Surrogate-model predictions

compound  method  remark  work of interfacial separation [J m⁻²]
cubic VN(100)/half-Heusler TaRuSb(100) interface  estimated r2SCAN+rVV10  this method failed a lab check: work of separation  1.67
F-43m NbRuSb(110) on Cmcm CaPtO3(110)  estimated r2SCAN+rVV10  -  3.45
Pnnm Pd2B(010) on Fd-3m C(100)  estimated r2SCAN+rVV10  this method failed a lab check: work of separation  4.31
hexagonal BaAg5(10-10)/cubic Fe(110) interface  estimated r2SCAN+rVV10  -  2.39
Fd-3m MgRh2O4(100) on Pa-3 RuSe2(100)  estimated r2SCAN+rVV10  -  1.91
orthorhombic GeS(001)/zinc-blende AlSb(110) interface  estimated r2SCAN+rVV10  -  0.44
P63/mmc Zr2InN(0001) on Fm-3m Pt(111)  estimated r2SCAN+rVV10  -  5.94
α-Ti3SiC2(0001)/rock-salt KI(100) interface  estimated r2SCAN+rVV10  this method failed a lab check: work of separation  0.57
Fm-3m Co(100) on P-3m1 SrMg2As2(0001)  estimated r2SCAN+rVV10  this method failed a lab check: work of separation  1.44
cubic BaZrO3(100)/rhombohedral KSmS2(0001) interface  estimated r2SCAN+rVV10  -  0.59
FeB-type ZrGe(010)/C15 YNi2(111) interface  estimated r2SCAN+rVV10  -  2.73
rhombohedral Y6WO12(10-11)/rhombohedral RbLuSe2(0001) interface  estimated r2SCAN+rVV10  -  0.48
hexagonal WC(10-10)/orthorhombic Li2PdO2(011) interface  estimated r2SCAN+rVV10  this method failed a lab check: work of separation  0.7
kesterite Cu2ZnGeTe4(100)/loellingite FeAs2(101) interface  estimated r2SCAN+rVV10  -  0.95
Fm-3m Pd(100) on I41md NbP(001)  estimated r2SCAN+rVV10  -  4.73
hexagonal NbAu2(10-10)/hexagonal ScB2(11-20) interface  estimated r2SCAN+rVV10  -  3.99
fcc Al(111)/tetragonal CuBSe2(110) interface  estimated r2SCAN+rVV10  this method failed a lab check: work of separation  0.69
tetragonal CuAl2(101)/tetragonal Cr5B3(112) interface  estimated r2SCAN+rVV10  -  3.93
hexagonal Ru2B3(10-10)/tetragonal AgInS2(101) interface  estimated r2SCAN+rVV10  this method failed a lab check: work of separation  1.79
fcc Au(110)/rhombohedral BaGeF6(10-10) interface  estimated r2SCAN+rVV10  this method failed a lab check: work of separation  0.31
rhombohedral Ni3C(01-12)/hcp Lu(0001) interface  estimated r2SCAN+rVV10  -  4.25
orthorhombic Mo2C(101)/rhombohedral Ba2NF(01-12) interface  estimated r2SCAN+rVV10  this method failed a lab check: work of separation  1.84
C15 NdMg2(111)/SnSe(100) (Pnma) interface  estimated r2SCAN+rVV10  this method failed a lab check: work of separation  1.64
hexagonal NbB2(10-11)/fcc Co(111) interface  estimated r2SCAN+rVV10  -  4.3
tetragonal BaHfN2(001)/cubic CsF(110) interface  estimated r2SCAN+rVV10  -  0.6
orthorhombic Cu2GeTe3(101)/monoclinic Ga2S3(010) interface  estimated r2SCAN+rVV10  this method failed a lab check: work of separation  0.51
Pm-3m Po(100) on Pm-3n Nb3Pt(110)  estimated r2SCAN+rVV10  -  2.86
ilmenite-type CaSnO3(10-14)/TiO2(112) (I4_1/amd) interface  estimated r2SCAN+rVV10  -  1.2
orthorhombic TiGe2(010)/cubic PrN(100) interface  estimated r2SCAN+rVV10  this method failed a lab check: work of separation  1.25
monoclinic Co2Al9(001)/cubic NbC(100) interface  estimated r2SCAN+rVV10  -  2.37
Pm-3m TmAu(110) on I4/mmm Ba2SnO4(001)  estimated r2SCAN+rVV10  this method failed a lab check: work of separation  1.03
tetragonal TaP(101)/cubic MgAg(110) interface  estimated r2SCAN+rVV10  -  2.05